At the ML-r2SCAN+U+rVV10 level, the (0001) surface of GdO2 (P-3m1) (from the bulk band edges) shows an ionization potential of 6.5 eV.

At the ML-HSE06 level, a (221)-oriented surface of Ca2Ga2Sn3O11 (calcium gallium tin oxide) (P4_2/mmc) (from the bulk band edges) shows an ionization potential of 7.5 eV.

At the ML-r²SCAN level, a (310)-oriented surface of AgTiO(VO4) (C2/c) (from the bulk band edges) shows an ionization potential of 6.8 eV.

At the ML-HSE06 level, the ordered Na0.5Rb1.5O(011) surface (Ibam) (from the bulk band edges) shows an ionization potential of 2.3 eV.

According to ML-r2SCAN+rVV10, a (10-10)-oriented surface of Tl2Ga3Al3Te10 (thallium gallium aluminum telluride) (R32) (from the bulk band edges) has an ionization potential of 5.4 eV.

According to ML-HSE06, the C4H6CuN8(100) surface (P2_1/c) (from the bulk band edges) has an ionization potential of 7.0 eV.

According to ML-HSE06, the (130) surface of BaLaAgSe3 (Cmcm) (from the bulk band edges) has an ionization potential of 4.8 eV.

At the ML-HSE06 level, the (010) surface of Al2Te3 (Cc) (from the bulk band edges) shows an ionization potential of 5.5 eV.

According to ML-HSE06, the (010) surface of Sr2AsO3N (Pnma) (from the bulk band edges) has an ionization potential of 6.0 eV.

At the ML-HSE06 level, the (110) surface of AgVP2O6 (Cmcm) (from the bulk band edges) shows an ionization potential of 6.3 eV.

According to ML-HSE06, the (10-14) surface of RbGaO2 (R-3m) (from the bulk band edges) has an ionization potential of 4.7 eV.

According to ML-HSE06, the MgUTeO6(001) surface (P2_12_12) (from the bulk band edges) has an ionization potential of 7.9 eV.

According to ML-r²SCAN, the Y4Si2O7S3(001) surface (I4_1/amd) (from the bulk band edges) has an ionization potential of 6.2 eV.

According to ML-r²SCAN, a (110)-oriented surface of Ba2ScBiO6 (barium scandium bismuth oxide) (Fm-3m) (from the bulk band edges) has an ionization potential of 6.5 eV.

At the ML-HSE06 level, the BaCuYSeTe2(011) surface (Cmcm) (from the bulk band edges) shows an ionization potential of 5.4 eV.

At the ML-HSE06 level, a (211)-oriented surface of CaNi4O5 (calcium nickel oxide) (Immm) (from the bulk band edges) shows an ionization potential of 5.1 eV.

According to ML-r²SCAN, a (110)-oriented surface of Li2EuSnS4 (lithium europium tin sulfide) (I-42m) (from the bulk band edges) has an ionization potential of 3.6 eV.

At the ML-r²SCAN level, the (21-31) surface of BaSr2V2S8 (R-3) (from the bulk band edges) shows an ionization potential of 6.0 eV.

According to ML-HSE06, a (010)-oriented surface of YSe3 (yttrium selenide) (P2_12_12) (from the bulk band edges) has an ionization potential of 6.0 eV.

At the ML-r²SCAN level, the Ca2As2O5(001) surface (Pnma) (from the bulk band edges) shows an ionization potential of 5.5 eV.

According to ML-r²SCAN, a (101)-oriented surface of Tl2MoO6 (thallium molybdenum oxide) (I-42m) (from the bulk band edges) has an ionization potential of 7.4 eV.

According to ML-HSE06, the (11-26) surface of NiPtF6 (R-3) (from the bulk band edges) has an ionization potential of 10.3 eV.

At the ML-r²SCAN level, a (201)-oriented surface of Rb2MgH4 (rubidium magnesium hydride) (P4_2/mnm) (from the bulk band edges) shows an ionization potential of 4.3 eV.

At the ML-HSE06 level, a (11-22)-oriented surface of ScRuTaO6 (scandium ruthenium tantalum oxide) (P312) (from the bulk band edges) shows an ionization potential of 6.7 eV.

At the ML-HSE06 level, the (110) surface of Sr2Mg8MoO13 (I-42d) (from the bulk band edges) shows an ionization potential of 5.7 eV.

According to ML-r2SCAN+U, the (01-12) surface of VF3 (R-3) (from the bulk band edges) has an ionization potential of 7.0 eV.

At the ML-HSE06 level, the Ca2SiO3Cl2(310) surface (I4/m) (from the bulk band edges) shows an ionization potential of 7.8 eV.

According to ML-r2SCAN+rVV10, the (11-20) surface of Mn2TeS (P3m1) (from the bulk band edges) has an ionization potential of 5.2 eV.

According to ML-r²SCAN, a (001)-oriented surface of Ba4Y2O7 (barium yttrium oxide) (P2_1/c) (from the bulk band edges) has an ionization potential of 3.8 eV.

According to ML-r2SCAN+rVV10, the Sb2AsS2(10-1) surface (C2/m) (from the bulk band edges) has an ionization potential of 4.7 eV.

At the ML-r2SCAN+rVV10 level, a (111)-oriented surface of Rb2ZrCl6 (rubidium hexachlorozirconate) (Fm-3m) (from the bulk band edges) shows an ionization potential of 7.1 eV.

According to ML-HSE06, the SrAgAsO4(112) surface (Cmcm) (from the bulk band edges) has an ionization potential of 6.4 eV.